Formula; Symmetry; Method; Compression modulus [GPa]
Zr10B9Mo2C3; Cm; ML-r2SCAN; 209
La4In7Bi8S; Cmcm; ML-r2SCAN+rVV10; 50.3
ScBiH8C14O5; Cm; ML-r2SCAN; 22.7
MoW3C4; P-6m2; ML-r2SCAN; 367